1. Y4Ag3Sn (space group #139): ML-r²SCAN imaginary part of the interband dielectric function at 3 eV 9.8